Surrogate-model predictions

Compound	Space group	Case	Functional	Remark	Result
wurtzite AlN	P63mc	Ga on Al's site next to W on Al's site	ML-estimated HSE06	shallow levels aren't counted	transition level above valence band (-1/-2) 5.42 eV
wurtzite ZnO	-	complex of substitutional P on the O site and interstitial Na at nearest-neighbour separation	ML-estimated HSE06	shallow levels aren't counted	transition level for +1/0 relative to the VBM 1.01 eV
m-HfO2	-	P on O's site next to interstitial Ni	ML-HSE06	shallow levels aren't counted	thermodynamic 0/-1 level above the valence band 3.55 eV
rutile SnO2	-	In on Sn's site next to Sc on Sn's site	ML-estimated HSE06	shallow levels aren't counted	ε(-1/-2) above the valence band maximum 1.5 eV